A fitted model's guesses for real and hypothetical materials (not first-principles results).

1. monoclinic Ba9Y2Ti12O36 (Cm): ML-r²SCAN predicted electronic band gap 2.62 eV
2. monoclinic Ca2TiO4 (P21/c): ML-r²SCAN predicted electronic band gap 4.84 eV